Neural-network predictions for real and hypothetical materials (not simulated directly)

When As3 In3 S1 Zn1 in Pmn21 is calculated with ML-HSEsol, the low-frequency dielectric constant is 12.8. We ran ML-r2SCAN with HSE06's shift on Si–Y–O glass (32.78 at.% Si, 0.67 at.% Y and 66.56 at.% O) (remark: a learned potential made the glass; this method failed a lab check) and found that its estimated Tauc band gap is 7.57 eV. We ran ML-r2SCAN with HSE06 band edges on the WP2/Ge(111) interface (remark: this method failed a lab check) and found that its electron barrier height is 0.59 eV. We ran ML-r2SCAN+rVV10 on the (2 0 1) facet of Cr1 Pt5 in Cmmm and found that its γ_surf is 2.29 J/m2.